Surrogate-model predictions

Task: estimate the ML-estimated r2SCAN+rVV10 result for the tetragonal V₃B₂(201)/cubic LaMg(110) interface.
Answer: work of separation 3 J/m2

Task: estimate the ML-estimated r2SCAN+rVV10 result for the tetragonal HfH₂(112)/cubic HoTl(100) interface.
Answer: work of separation 2.3 J/m2

Task: estimate the ML-estimated r2SCAN+rVV10 result for the cubic Ag(110)/cubic LaH₂(111) interface.
Answer: work of separation 1.5 J/m2

Task: estimate the ML-estimated r2SCAN+rVV10 result for the Sr(111)–Co2Si-structured Ni₂Si(101) interface (remark: this method has passed no lab check, and failed one on pairs that react).
Answer: work of separation 2.3 J/m2

Task: estimate the ML-estimated r2SCAN+rVV10 result for the monoclinic NbSb₂(101̄)/cubic Mo₃Si(100) interface.
Answer: work of separation 2.6 J/m2

Task: estimate the ML-estimated r2SCAN+rVV10 result for the tetragonal TaNi₂(001)/TiSi₂(010) [Fddd] interface.
Answer: work of separation 4.2 J/m2

Task: estimate the ML-estimated r2SCAN+rVV10 result for the orthorhombic TaB(001)/tetragonal La₂O₂Te(101) interface (remark: this method failed a lab check: work of separation).
Answer: work of separation 1.4 J/m2

Q: What does ML-estimated r2SCAN+rVV10 give for the tetragonal V₅Si₃(110)/orthorhombic RuSb₂(101) interface (remark: this method failed a lab check: work of separation)?
A: The work of separation is 3.3 J/m2.

Task: estimate the ML-estimated r2SCAN+rVV10 result for Pm-3m Cu3Au(111) on I4/mmm Pa(101).
Answer: work of separation 3.4 J/m2

Task: estimate the ML-estimated r2SCAN+rVV10 result for the hexagonal Tm(0001)/cubic Ti₃AlC(110) interface.
Answer: work of separation 3.5 J/m2

Task: estimate the ML-estimated r2SCAN+rVV10 result for the tetragonal TaO₂(100)/monoclinic BiO₂(100) interface (remark: this method failed a lab check: work of separation).
Answer: work of separation 2.5 J/m2

Task: estimate the ML-estimated r2SCAN+rVV10 result for the orthorhombic BaBr₂(100)/tetragonal K₂PtCl₄(001) interface.
Answer: work of separation 0.1 J/m2